Surrogate-model predictions

Formula & Space group & System & Method & Remark & Result \\
\hline
wurtzite ZnO & - & nearest-neighbor pair of interstitial Mn and Cu substituting for Zn & ML-HSE06 & shallow levels aren't counted & energy of the +1/0 transition above the valence band top 1.96 eV \\
cubic BAs & F-43m & nearest-neighbour pair of substitutional Mn on the B site and C occupying one As site & surrogate HSE06 & shallow levels aren't counted & energy of the 0/-1 transition above the valence band top 0.14 eV \\